ML estimates for materials that may not exist (not first-principles results).

With ML-DFT (r2SCAN), we obtain for In36GaBi35O (Cm) a formation enthalpy of -0.07 eV atom⁻¹.

Calculations on Al3Ni3Ge2Ir2 (Cmcm) with ML-DFT (r2SCAN) yield a formation enthalpy of -0.55 eV atom⁻¹.

Calculations on LaCdAg2Pd3Au2 (P4/mmm) with ML-DFT (r2SCAN) yield a formation enthalpy of -0.45 eV atom⁻¹.

Calculations on HfAl2GaPd12Au2 (P42/mnm) with ML-DFT (r2SCAN) yield a formation enthalpy of -0.61 eV atom⁻¹.

With ML-DFT (r2SCAN), we obtain for In7Si2 (P21/c) a formation enthalpy of 0.07 eV atom⁻¹.

With ML-DFT (r2SCAN), we obtain for Ba2PuTiO6 (Fm-3m) a formation enthalpy of -3.38 eV atom⁻¹.

With ML-DFT (r2SCAN), we obtain for Hf5CoSb2 (I4/mcm) a formation enthalpy of -0.49 eV atom⁻¹.

With ML-DFT (r2SCAN), we obtain for Zr2Pd3ZnSb4 (P-3m1) a formation enthalpy of -0.50 eV atom⁻¹.

Calculations on Pt2CuSn4 (P6/mmm) with ML-r2SCAN+rVV10 yield a formation enthalpy of -0.31 eV atom⁻¹.

With ML-r2SCAN+rVV10, we obtain for Sb2Si3S6 (P-1) a formation enthalpy of -0.51 eV atom⁻¹.

Calculations on Co2Pt2GeSi (P4mm) with ML-DFT (r2SCAN) yield a formation enthalpy of -0.32 eV atom⁻¹.

Calculations on BaMgRh (P4/nmm) with ML-DFT (r2SCAN) yield a formation enthalpy of -0.28 eV atom⁻¹.

With ML-DFT (r2SCAN), we obtain for Fe2Rh2H (Cmce) a formation enthalpy of -0.09 eV atom⁻¹.

With ML-r2SCAN+rVV10, we obtain for Th2ZrCl3 (Im-3) a formation enthalpy of -1.47 eV atom⁻¹.

Calculations on LaRhSe (P3m1) with ML-DFT (r2SCAN) yield a formation enthalpy of -1.39 eV atom⁻¹.

With ML-hybrid DFT (HSE06), we obtain for Na3GaAl2O6 (P-3) a formation enthalpy of -2.38 eV atom⁻¹.

Calculations on Ca7YAlBi3Te12As19 (P1) with ML-DFT (r2SCAN) yield a formation enthalpy of -0.65 eV atom⁻¹.

With ML-DFT (r2SCAN), we obtain for LuGe3 (Cmcm) a formation enthalpy of -0.42 eV atom⁻¹.

With ML-DFT (r2SCAN), we obtain for Ba2CaSn2Mo5N6 (I4mm) a formation enthalpy of -0.70 eV atom⁻¹.

Calculations on InGeNbO6 (P-421m) with ML-hybrid DFT (HSE06) yield a formation enthalpy of -2.07 eV atom⁻¹.

With ML-DFT (r2SCAN), we obtain for Hf3Ir2PdAl3 (P-62m) a formation enthalpy of -0.96 eV atom⁻¹.

With ML-HSEsol, we obtain for NaLuSi4Ge2 (P-1) a formation enthalpy of -0.22 eV atom⁻¹.

With ML-DFT (r2SCAN), we obtain for NaAg2Bi3O6 (C2/m) a formation enthalpy of -1.03 eV atom⁻¹.

With ML-r2SCAN+rVV10, we obtain for NaAgZrS3 (Cmcm) a formation enthalpy of -1.29 eV atom⁻¹.